1. C54 RuAl2, point defect Si_Al: ML-r²SCAN with HSE06 band edges (remark: further charges may be stable) transition level above valence band (+1/0) 0.57 eV
2. SbKO3 (P2_1/c, #14): ML-HSE06 estimated band gap 4.11 eV
3. amorphous germanium-silicon-tellurium (14 at.% Ge, 12 at.% Si and 74 at.% Te): an ML model of a learned potential density 4.98 g/cm³
4. a-In-Si-Ca-O (cation ratio In:Si:Ca = 48:26:26): ML-r2SCAN (remark: a learned potential made the glass) static dielectric constant 12.0